Machine-learning estimates, not calculations

{"compound": "cubic ZnSe", "system": "Si on Zn's site next to Ti on Zn's site", "method": "ML-HSE06", "remark": "shallow levels aren't counted", "+2/0 level, VBM-referenced [eV]": 2.03}
{"compound": "diamond-cubic Ge", "system": "nearest-neighbour configuration of substitutional Si on the Ge site and K substituting for Ge", "method": "surrogate HSE06", "remark": "shallow levels aren't counted", "transition level above valence band (+1/0) [eV]": 0.21}
{"compound": "rhombohedral LaAlO3", "space_group": "R-3c", "system": "one Al atom in an interstitial position adjacent to P substituting for La", "method": "ML-HSE06", "remark": "shallow levels aren't counted", "transition level above valence band (-1/-2) [eV]": 4.91}
{"compound": "3C-SiC", "system": "substitutional Al on the C site next to O substituting for C", "method": "ML-predicted HSE06", "remark": "shallow levels aren't counted", "thermodynamic +3/+2 level above the valence band [eV]": 0.08}
{"compound": "C", "space_group": "Fd-3m", "system": "Sb replacing a C atom paired with interstitial K", "method": "estimated HSE06", "remark": "shallow levels aren't counted", "transition level above valence band (+2/0) [eV]": 4.45}
{"compound": "monoclinic HfO2", "system": "Si on Hf's site next to interstitial K", "method": "surrogate HSE06", "remark": "shallow levels aren't counted", "ε(+1/0) above the valence band maximum [eV]": 4.53}
{"compound": "beta-Si3N4", "space_group": "P63/m", "system": "C_Si substitution paired with Zr at a Si site", "method": "ML-estimated HSE06", "remark": "shallow levels aren't counted", "-3/-4 level, VBM-referenced [eV]": 5.29}
{"compound": "monoclinic ZrO2", "system": "Hf on Zr's site next to Sn on Zr's site", "method": "estimated HSE06", "remark": "shallow levels aren't counted", "0/-2 thermodynamic level (from VBM) [eV]": 4.18}
{"compound": "β-Ga2O3", "system": "Co atom at an interstitial site paired with an extra, interstitial Ga atom", "method": "surrogate HSE06", "remark": "shallow levels aren't counted", "+5/+4 thermodynamic level (from VBM) [eV]": 1.87}
{"compound": "wurtzite GaN", "space_group": "P63mc", "system": "nearest-neighbour configuration of the N_i defect and one W atom in place of a host Ga atom", "method": "surrogate HSE06", "remark": "shallow levels aren't counted", "+2/+1 level, VBM-referenced [eV]": 1.56}
{"compound": "Si2N2O", "space_group": "Cmc21", "system": "1NN complex of Sb substituting for Si with a single Si vacancy", "method": "ML-estimated HSE06", "remark": "shallow levels aren't counted", "transition level above valence band (0/-1) [eV]": 2.12}
{"compound": "rutile GeO2", "system": "single Sb atom replacing Ge paired with a single Fe atom replacing Ge at nearest-neighbour distance", "method": "ML-estimated HSE06", "remark": "shallow levels aren't counted", "ε(+1/0) referenced to the valence band edge [eV]": 1.01}
{"compound": "Hf0.5Zr0.5O2 in hafnia's polar orthorhombic form, with Hf and Zr in alternate (001) planes", "system": "substitutional In on the Hf site and the Ge_Zr substitutional defect side by side", "method": "ML-HSE06", "remark": "shallow levels aren't counted", "transition level for -1/-3 relative to the VBM [eV]": 4.32}
{"compound": "zinc-blende GaSb", "space_group": "F-43m", "system": "Al replacing a Ga atom next to a Ga vacancy", "method": "ML-predicted HSE06", "remark": "shallow levels aren't counted", "ε(-1/-2) above the valence band maximum [eV]": 0.28}
{"compound": "cubic Y2O3", "space_group": "Ia-3", "system": "Ni at an interstitial site next to a single O vacancy", "method": "ML-HSE06", "remark": "shallow levels aren't counted", "(+1/0) level measured from the valence band maximum [eV]": 4.05}
{"compound": "ceria (CeO2)", "system": "Mg replacing a Ce atom paired with a vacancy on the Ce site", "method": "estimated HSE06", "remark": "shallow levels aren't counted", "-3/-4 thermodynamic level (from VBM) [eV]": 1.69}
{"compound": "crystalline InGaZnO4, with Ga and Zn ordered in rows", "system": "oxygen vacancy beside antimony on the indium site", "method": "ML-estimated HSE06", "remark": "shallow levels aren't counted", "transition level above valence band (+4/+2) [eV]": 1.62}
{"compound": "bixbyite In2O3", "system": "As on the O site next to substitutional Ga on the In sublattice", "method": "ML-HSE06", "remark": "shallow levels aren't counted", "ε(+1/0) referenced to the valence band edge [eV]": 2.13}
{"compound": "zinc-blende SiGe", "system": "nearest-neighbour configuration of As on the Si sublattice and the Pt_Si substitutional defect, an ordered alloy", "method": "estimated HSE06", "remark": "shallow levels aren't counted", "E(0/-1) − E_VBM [eV]": 0.82}
{"compound": "silicon", "system": "one Se atom in place of a host Si atom directly beside one Co atom in an interstitial position", "method": "ML-HSE06", "remark": "shallow levels aren't counted", "+2/+1 charge-state transition energy above the VBM [eV]": 0.12}
{"compound": "zinc-blende GaP", "system": "Cu_Ga-W_Ga complex", "method": "ML-HSE06", "remark": "shallow levels aren't counted", "transition level above valence band (-1/-2) [eV]": 2.06}
{"compound": "α-quartz SiO2", "system": "Cd_Si-C_i pair", "method": "ML-HSE06", "remark": "shallow levels aren't counted", "position of the -1/-2 level above the VBM [eV]": 6.11}
{"compound": "2H-MoS2", "system": "1NN complex of the Sc-on-Mo substitution with a single F atom replacing S", "method": "ML-predicted HSE06", "remark": "shallow levels aren't counted", "transition level above valence band (-1/-2) [eV]": 1.2}
{"compound": "BN", "space_group": "F-43m", "system": "first-neighbour pair formed by the La-on-B substitution and an empty N lattice site", "method": "ML-predicted HSE06", "remark": "shallow levels aren't counted", "0/-1 charge-state transition energy above the VBM [eV]": 4.23}
{"compound": "wurtzite ZnO", "system": "vacancy of Zn next to interstitial N", "method": "ML-estimated HSE06", "remark": "shallow levels aren't counted", "transition level for +1/0 relative to the VBM [eV]": 0.77}
{"compound": "A-type La2O3", "system": "Zn-on-La substitution immediately neighbouring substitutional Sn on the La site", "method": "surrogate HSE06", "remark": "shallow levels aren't counted", "+3/+2 ionization level above the VBM [eV]": 0.08}
{"compound": "CaF2", "space_group": "Fm-3m", "system": "C on F's site next to Ga on F's site", "method": "ML-HSE06", "remark": "shallow levels aren't counted", "transition level above valence band (+5/+4) [eV]": 2.79}
{"compound": "sapphire (Al2O3)", "system": "nearest-neighbor pair of a N_O substitution and Ga at an Al site", "method": "surrogate HSE06", "remark": "shallow levels aren't counted", "transition level above valence band (+3/+1) [eV]": 1.05}
{"compound": "wurtzite AlN", "space_group": "P63mc", "system": "B_Al-Re_Al pair", "method": "estimated HSE06", "remark": "shallow levels aren't counted", "0/-1 level relative to the VBM [eV]": 4.5}
{"compound": "In0.5Ga0.5As, with In and Ga in alternate (001) planes (the real alloy is mostly random)", "system": "P at a Ga site paired with W replacing an In atom", "method": "ML-predicted HSE06", "remark": "shallow levels aren't counted", "+3/+2 ionization level above the VBM [eV]": 0.15}
{"compound": "zinc-blende CdTe", "system": "C on Cd's site next to In on Cd's site", "method": "surrogate HSE06", "remark": "shallow levels aren't counted", "ε(+3/+1) above the valence band maximum [eV]": 0.62}